About these data: all values are estimated by a machine-learned model of the named method and are neither calculated nor measured. Some random noise has been added.

Question: For a film of Ca(111) on B-ended CuAl2-type W2B(001) with an amount of H equivalent to 1.56 ML at the interface (remark: this method has passed no lab check, and failed one on pairs that react), what is the separation energy per unit area (after relaxation, impurity kept on the side that minimizes the energy) in surrogate r2SCAN+rVV10? Answer: 1.30 J/m2.
Question: For the C interstitial held at the vacancy-centred Zn4V cluster in Ge (remark: all defects neutral), what is the incremental interstitial binding energy in surrogate HSE06? Answer: 2.91 eV.
Surrogate HSE06 puts the overall cluster binding energy (all species neutral, positive when more stable than the fully separated parts) for the InZn3V cluster in germanium at 3.7 eV.
For the binding energy (drop in energy from two distant neutral defects to one neutral pair) for the Ni_i defect as a nearest neighbour of an empty Zn lattice site in ZnTe (F-43m), the surrogate HSE06 value is 3.2 eV.
The value we adopt for the surrogate HSE06 total binding energy (fully separated minus clustered, neutral charge states throughout) of a complex of one vacancy and one Ga and three Al on adjoining lattice sites in Ge (Fd-3m) is 2.3 eV.
Q: What is the surrogate r2SCAN relaxed film-substrate work of separation for the Ta(110)/HfO2(001) (baddeleyite structure) boundary decorated with O at a dose of 2.5e14 cm^-2 (remark: not checked against measurements)? A: 1.7 J/m2.
We consider substitutional Fe on the In site with the In monovacancy as its nearest neighbour in In0.5Ga0.5As, with In and Ga in alternate (001) planes (the real alloy is mostly random), for which the surrogate HSE06 binding energy (cost of moving the two defects far apart, all species neutral) is about 0.5 eV.
Method: surrogate r2SCAN; property: interface segregation energy; structure: the Na interstitial at an interface site in the W (bcc)/Ge(111) stack (remark: an idealized interface); value: -0.6 eV.
The surrogate HSE06 binding energy (drop in energy from two distant neutral defects to one neutral pair) for a pair of adjacent defects in SiGe (F-43m) comprising Sb on the Ge sublattice and the Ga-on-Si substitution is about 1.4 eV.
Result for Ni(111)/spinel-type MgGa2O4(001) with Cl at a coverage of 0.61 ML between film and substrate (remark: not checked against measurements), surrogate r2SCAN level, work of separation: 0.07 J/m2.
Density functional theory with surrogate r2SCAN puts the relaxed work of separation for Ag(111) on HfO2(101) (tetragonal zirconia structure) with an amount of B equivalent to 0.17 ML trapped beneath the film (remark: not checked against measurements) at 0.5 J/m².
Checked the surrogate r2SCAN+rVV10 interfacial work of separation for the Ti(0001)/ScN(001) (rock salt structure) boundary decorated with 9.9 atoms/nm² of O (remark: this method failed its lab check) and got 1.99 J/m².
